ML-HSE06+SOC predicts that the InP/Al₀.₁₈₇₅Ga₀.₈₁₂₅As₀.₀₆₂₅Sb₀.₉₃₇₅ interface on a (110) GaAs substrate (remark: this method failed a lab check) has an electron barrier from InP into Al₀.₁₈₇₅Ga₀.₈₁₂₅As₀.₀₆₂₅Sb₀.₉₃₇₅ of 0.16 eV.
ML-HSE06+SOC predicts that In0.1875Al0.8125As/Al0.1875Ga0.8125As on GaAs(110) (remark: this method failed a lab check) has an electron barrier from In₀.₁₈₇₅Al₀.₈₁₂₅As into Al₀.₁₈₇₅Ga₀.₈₁₂₅As of 0.03 eV.
ML-HSE06+SOC gives the InP/In₀.₀₆₂₅Al₀.₈₁₂₅Ga₀.₁₂₅As interface on a (001) In₀.₈₇₅Al₀.₁₂₅P substrate (remark: this method failed a lab check) an electron barrier from InP into In₀.₀₆₂₅Al₀.₈₁₂₅Ga₀.₁₂₅As of 0.42 eV.
ML-HSE06+SOC predicts that GaAs0.1875Sb0.8125/InP on AlAs(001) (remark: this method failed a lab check) has an electron barrier from GaAs₀.₁₈₇₅Sb₀.₈₁₂₅ into InP of -0.32 eV.
ML-HSE06+SOC gives GaAs0.0625Sb0.9375/In0.75Al0.25P on GaAs(110) (remark: this method failed a lab check) an electron barrier from GaAs₀.₀₆₂₅Sb₀.₉₃₇₅ into In₀.₇₅Al₀.₂₅P of 0.22 eV.
ML-HSE06+SOC predicts that the AlP₁₋ₓSbₓ (x = 0.375)/Si₁₋ₓGeₓ (x = 0.84375) interface on a (110) GaAs substrate (remark: this method failed a lab check) has an electron barrier from AlP₀.₆₂₅Sb₀.₃₇₅ into Si₀.₁₅₆₂₅Ge₀.₈₄₃₇₅ of 0.23 eV.
ML-HSE06+SOC gives the In₀.₇₅Ga₀.₂₅As₀.₈₁₂₅P₀.₁₈₇₅/CdₓMg₁₋ₓS (x = 0.8125) interface on a (001) InP substrate (remark: this method failed a lab check) an electron barrier from In₀.₇₅Ga₀.₂₅As₀.₈₁₂₅P₀.₁₈₇₅ into Cd₀.₈₁₂₅Mg₀.₁₈₇₅S of 0.31 eV.
ML-HSE06+SOC gives the InₓGa₁₋ₓP (x = 0.4375)/AlₓGa₁₋ₓAs (x = 0.8125) interface on a (001) Al₀.₁₈₇₅Ga₀.₈₁₂₅As substrate (remark: this method failed a lab check) an electron barrier from In₀.₄₃₇₅Ga₀.₅₆₂₅P into Al₀.₈₁₂₅Ga₀.₁₈₇₅As of 0.03 eV.
ML-HSE06+SOC predicts that the Ge/Zn₀.₈₇₅Mg₀.₁₂₅S₀.₁₂₅Se₀.₈₇₅ interface on a (001) ZnSe substrate (remark: this method failed a lab check) has an electron barrier from Ge into Zn₀.₈₇₅Mg₀.₁₂₅S₀.₁₂₅Se₀.₈₇₅ of 0.10 eV.
ML-HSE06+SOC gives In0.1875Al0.125Ga0.6875As/Al0.3125Ga0.6875As0.75P0.25 on GaAs(001) (remark: this method failed a lab check) an electron barrier from In₀.₁₈₇₅Al₀.₁₂₅Ga₀.₆₈₇₅As into Al₀.₃₁₂₅Ga₀.₆₈₇₅As₀.₇₅P₀.₂₅ of 0.39 eV.
ML-HSE06+SOC predicts that the In₀.₁₈₇₅Al₀.₁₂₅Ga₀.₆₈₇₅As₀.₈₇₅Sb₀.₁₂₅/Zn₀.₈₇₅Mg₀.₁₂₅S₀.₃₇₅Se₀.₅Te₀.₁₂₅ interface on a (001) Al₀.₅₆₂₅Ga₀.₄₃₇₅As substrate (remark: this method failed a lab check) has an electron barrier from In₀.₁₈₇₅Al₀.₁₂₅Ga₀.₆₈₇₅As₀.₈₇₅Sb₀.₁₂₅ into Zn₀.₈₇₅Mg₀.₁₂₅S₀.₃₇₅Se₀.₅Te₀.₁₂₅ of 0.21 eV.
ML-HSE06+SOC predicts that the ZnSe/HgₓZn₁₋ₓSe (x = 0.125) interface on a (001) GaAs₀.₂₅P₀.₇₅ substrate (remark: this method failed a lab check) has an electron barrier from ZnSe into Hg₀.₁₂₅Zn₀.₈₇₅Se of -0.32 eV.
ML-HSE06+SOC gives the In₀.₆₈₇₅Al₀.₀₆₂₅Ga₀.₂₅As/GaAs₁₋ₓSbₓ (x = 0.625) interface on a (001) InP substrate (remark: this method failed a lab check) an electron barrier from In₀.₆₈₇₅Al₀.₀₆₂₅Ga₀.₂₅As into GaAs₀.₃₇₅Sb₀.₆₂₅ of 0.56 eV.
ML-HSE06+SOC gives the Al₀.₉₃₇₅Ga₀.₀₆₂₅As₀.₉₃₇₅Sb₀.₀₆₂₅/InₓAl₁₋ₓP (x = 0.3125) interface on a (001) GaP substrate (remark: this method failed a lab check) an electron barrier from Al₀.₉₃₇₅Ga₀.₀₆₂₅As₀.₉₃₇₅Sb₀.₀₆₂₅ into In₀.₃₁₂₅Al₀.₆₈₇₅P of 0.03 eV.
ML-HSE06+SOC predicts that the Al₀.₇₅Ga₀.₂₅As₀.₇₅Sb₀.₂₅/In₀.₃₁₂₅Al₀.₂₅Ga₀.₄₃₇₅As₀.₇₅Sb₀.₂₅ interface on a (001) Si substrate (remark: this method failed a lab check) has an electron barrier from Al₀.₇₅Ga₀.₂₅As₀.₇₅Sb₀.₂₅ into In₀.₃₁₂₅Al₀.₂₅Ga₀.₄₃₇₅As₀.₇₅Sb₀.₂₅ of 0.04 eV.
ML-HSE06+SOC predicts that MgS0.75Te0.25/In0.125Al0.875P on In0.0625Ga0.9375As(001) (remark: this method failed a lab check) has an electron barrier from MgS₀.₇₅Te₀.₂₅ into In₀.₁₂₅Al₀.₈₇₅P of -0.59 eV.
ML-HSE06+SOC gives the InₓAl₁₋ₓN (x = 0.25)/In₀.₁₈₇₅Al₀.₀₆₂₅Ga₀.₇₅N interface on a (101̄0) GaN substrate (remark: this method failed a lab check) an electron barrier from In₀.₂₅Al₀.₇₅N into In₀.₁₈₇₅Al₀.₀₆₂₅Ga₀.₇₅N of -0.46 eV.
ML-HSE06+SOC gives In0.5Al0.0625Ga0.4375As/InAs on InP(110) (remark: this method failed a lab check) an electron barrier from In₀.₅Al₀.₀₆₂₅Ga₀.₄₃₇₅As into InAs of -0.15 eV.
ML-HSE06+SOC predicts that Si0.6875Ge0.3125/Si0.28125Ge0.65625Sn0.0625 on Hg0.625Zn0.375S(001) (remark: this method failed a lab check) has an electron barrier from Si₀.₆₈₇₅Ge₀.₃₁₂₅ into Si₀.₂₈₁₂₅Ge₀.₆₅₆₂₅Sn₀.₀₆₂₅ of 0.42 eV.
ML-HSE06+SOC gives the In₀.₃₁₂₅Al₀.₃₁₂₅Ga₀.₃₇₅As₀.₃₁₂₅Sb₀.₆₈₇₅/In₀.₆₈₇₅Al₀.₃₁₂₅As₀.₇₅Sb₀.₂₅ interface on a (001) In₀.₂₅Al₀.₇₅As substrate (remark: this method failed a lab check) an electron barrier from In₀.₃₁₂₅Al₀.₃₁₂₅Ga₀.₃₇₅As₀.₃₁₂₅Sb₀.₆₈₇₅ into In₀.₆₈₇₅Al₀.₃₁₂₅As₀.₇₅Sb₀.₂₅ of -0.37 eV.
ML-HSE06+SOC gives the In₀.₅Al₀.₁₈₇₅Ga₀.₃₁₂₅As/InₓAl₁₋ₓAs (x = 0.625) interface on a (001) In₀.₃₁₂₅Ga₀.₆₈₇₅As substrate (remark: this method failed a lab check) an electron barrier from In₀.₅Al₀.₁₈₇₅Ga₀.₃₁₂₅As into In₀.₆₂₅Al₀.₃₇₅As of 0.15 eV.
ML-HSE06+SOC gives GaAs0.0625Sb0.9375/In0.6875Al0.3125As0.25Sb0.75 on GaSb(110) (remark: this method failed a lab check) an electron barrier from GaAs₀.₀₆₂₅Sb₀.₉₃₇₅ into In₀.₆₈₇₅Al₀.₃₁₂₅As₀.₂₅Sb₀.₇₅ of 0.10 eV.
ML-HSE06+SOC gives the InₓGa₁₋ₓSb (x = 0.125)/Al₀.₆₂₅Ga₀.₃₇₅As₀.₆₈₇₅P₀.₃₁₂₅ interface on a (001) InAs substrate (remark: this method failed a lab check) an electron barrier from In₀.₁₂₅Ga₀.₈₇₅Sb into Al₀.₆₂₅Ga₀.₃₇₅As₀.₆₈₇₅P₀.₃₁₂₅ of -0.22 eV.
ML-HSE06+SOC predicts that the Si/Si₁₋ₓGeₓ (x = 0.25) interface on a (001) Si₀.₆₈₇₅Ge₀.₃₁₂₅ substrate (remark: this method failed a lab check) has an electron barrier from Si into Si₀.₇₅Ge₀.₂₅ of 0.21 eV.
ML-HSE06+SOC gives the GaAs₁₋ₓSbₓ (x = 0.375)/In₀.₈₇₅Ga₀.₁₂₅As₀.₆₈₇₅P₀.₃₁₂₅ interface on a (001) MgS₀.₂₅Se₀.₇₅ substrate (remark: this method failed a lab check) an electron barrier from GaAs₀.₆₂₅Sb₀.₃₇₅ into In₀.₈₇₅Ga₀.₁₂₅As₀.₆₈₇₅P₀.₃₁₂₅ of -0.43 eV.
ML-HSE06+SOC predicts that the Si₀.₉₃₇₅Ge₀.₀₃₁₂₅Sn₀.₀₃₁₂₅/Si₁₋ₓGeₓ (x = 0.9375) interface on a (001) Si₀.₂₅Ge₀.₇₅ substrate (remark: this method failed a lab check) has an electron barrier from Si₀.₉₃₇₅Ge₀.₀₃₁₂₅Sn₀.₀₃₁₂₅ into Si₀.₀₆₂₅Ge₀.₉₃₇₅ of 0.65 eV.
ML-HSE06+SOC gives the In₀.₁₂₅Al₀.₈₇₅P₀.₂₅Sb₀.₇₅/In₀.₅Al₀.₁₂₅Ga₀.₃₇₅As₀.₅P₀.₅ interface on a (001) AlAs₀.₈₇₅Sb₀.₁₂₅ substrate (remark: this method failed a lab check) an electron barrier from In₀.₁₂₅Al₀.₈₇₅P₀.₂₅Sb₀.₇₅ into In₀.₅Al₀.₁₂₅Ga₀.₃₇₅As₀.₅P₀.₅ of -0.16 eV.
ML-HSE06+SOC predicts that the ZnTe/GaAs₁₋ₓSbₓ (x = 0.8125) interface on a (110) GaSb substrate (remark: this method failed a lab check) has an electron barrier from ZnTe into GaAs₀.₁₈₇₅Sb₀.₈₁₂₅ of -0.90 eV.
ML-HSE06+SOC predicts that the In₀.₂₅Ga₀.₇₅As₀.₁₈₇₅Sb₀.₈₁₂₅/In₀.₆₈₇₅Ga₀.₃₁₂₅As₀.₅Sb₀.₅ interface on a (001) GaSb substrate (remark: this method failed a lab check) has an electron barrier from In₀.₂₅Ga₀.₇₅As₀.₁₈₇₅Sb₀.₈₁₂₅ into In₀.₆₈₇₅Ga₀.₃₁₂₅As₀.₅Sb₀.₅ of -0.29 eV.
ML-HSE06+SOC gives the AlₓGa₁₋ₓAs (x = 0.1875)/AlₓGa₁₋ₓAs (x = 0.75) interface on a (001) GaAs substrate (remark: this method failed a lab check) an electron barrier from Al₀.₁₈₇₅Ga₀.₈₁₂₅As into Al₀.₇₅Ga₀.₂₅As of 0.10 eV.
ML-HSE06+SOC predicts that the AlAs₁₋ₓSbₓ (x = 0.9375)/InP₁₋ₓSbₓ (x = 0.5625) interface on a (110) InAs₀.₉₃₇₅Sb₀.₀₆₂₅ substrate (remark: this method failed a lab check) has an electron barrier from AlAs₀.₀₆₂₅Sb₀.₉₃₇₅ into InP₀.₄₃₇₅Sb₀.₅₆₂₅ of -0.86 eV.
ML-HSE06+SOC predicts that the In₀.₂₅Al₀.₇₅As₀.₇₅Sb₀.₂₅/In₀.₇₅Al₀.₁₈₇₅Ga₀.₀₆₂₅As₀.₆₈₇₅Sb₀.₃₁₂₅ interface on a (001) In₀.₂₅Ga₀.₇₅As substrate (remark: this method failed a lab check) has an electron barrier from In₀.₂₅Al₀.₇₅As₀.₇₅Sb₀.₂₅ into In₀.₇₅Al₀.₁₈₇₅Ga₀.₀₆₂₅As₀.₆₈₇₅Sb₀.₃₁₂₅ of -0.59 eV.